Rough figures, taken from calculations and perturbed at random.

For reference, the approximate r2SCAN meta-GGA minimum segregation energy for the Os impurity in Pd at T = 500 K is about -0.8 eV.
The table lists the approximate r2SCAN meta-GGA segregation energy normalised per defect for a 2-fold supercell of the Σ11(113) copper grain boundary with oxygen segregated to interstices 1 and 2 as about -0.71 eV.
In the approximate r2SCAN+rVV10 description of trigonal Ge$_{2}$As$_{2}$Te$_{5}$(0001) covered by hexagonal CaAgP(10-10), the ideal work of separation (W$_{sep}$) is 0.71 J m-2.
For C incorporated on the Al sublattice next to Zr incorporated on the Al sublattice (C$_{\mathrm{Al}}$–Zr$_{\mathrm{Al}}$) in α-Al$_{2}$O$_{3}$ (R-3c, No. 167) (remark: C_Al–Zr_Al(0) has rearranged away from the named sites), the approximate HSE06 hybrid DFT metastable trap level E$_{t}$ − E$_{v}$ (0/−) is 6.04 eV.
Approximate r2SCAN meta-GGA puts the [0 0 1] migration barrier for Ge migration by the vacancy mechanism in ZrO2 (P21/c, monoclinic, on Zr's site, paired with a vacancy of Zr, charge -4) at about 2.53 eV.
The approximate HSE06 hybrid DFT number for the binding energy (neutral defects, positive if bound) of Hf incorporated on the Ga sublattice next to a missing O atom (Hf$_{\mathrm{Ga}}$–V$_{\mathrm{O}}$) in beta-Ga$_{2}$O$_{3}$ is -0.34 eV.
Property: trap level E$_{t}$ − E$_{v}$ (2+/+); system: Al incorporated on the Si sublattice next to a missing O atom (Al$_{\mathrm{Si}}$–V$_{\mathrm{O}}$) in zircon-type ZrSiO$_{4}$; approximate r2SCAN meta-GGA value: about 0.24 eV.
The segregation energy normalised per defect for the Cu Σ5(210) grain boundary with S at interstitial site 1, according to approximate r2SCAN (Ansatz, on a learned potential's structure, coarse mesh), is -1.22 eV.
With approximate HSE06 (VASP, unrelaxed), the electron barrier height shift for substitutional Se on Si site 4 (4 Si neighbours) in plane 5 of the a-Ti$_{0.50}$(Si,Ge)0.50/Si$_{0.5}$Ge$_{0.5}$ interface (wide sample 5) is -0.9 eV.
The approximate PBE0 number for the trap level E$_{t}$ − E$_{v}$ (−/2−) of an aluminum–oxygen divacancy (V$_{\mathrm{Al}}$–V$_{\mathrm{O}}$) in rhombohedral perovskite AlLaO$_{3}$ is about 4.95 eV.
The approximate HSE06+SOC prediction for the ΔE$_{v}$ (Zn$_{0.25}$Cd$_{0.75}$S relative to Zn$_{0.0625}$Mg$_{0.9375}$S) of the interface of ZnCdS (Zn fraction 0.25) with ZnMgS (Zn fraction 0.0625) on Zn$_{0.25}$Cd$_{0.75}$S(001) is 0.92 eV.
For Zn0.125Mg0.875S/Zn0.3125Cd0.6875S on GaAs(001), the ΔE$_{v}$ (Zn$_{0.125}$Mg$_{0.875}$S relative to Zn$_{0.3125}$Cd$_{0.6875}$S) expected from approximate HSE06+SOC is about -0.81 eV.
Property: hole injection barrier; system: Ho in contact with In$_{2}$AsP(001) (remark: this method failed a lab check: a barrier's change between two contacts on one III–V crystal; this method failed a lab check: a barrier's change between two nitrides or other such compounds on Si or Ge; 4f levels left out); approximate r2SCAN with HSE06 band edges value: 1.61 eV.
The short answer is that the approximate HSE06 hybrid DFT dopant energy in bulk In$_{0.5}$Ga$_{0.5}$As relative to bulk InP for C substituting for As or P at the In$_{0.5}$Ga$_{0.5}$As/InP(001) interface (1.43×10¹⁴ per cm²) is about -0.29 eV.
Property: binding energy (neutral defects, positive if bound); system: B on Ga's site next to interstitial Ga in wurtzite GaN (P63mc); approximate HSE06 hybrid DFT value: about 3.7 eV.
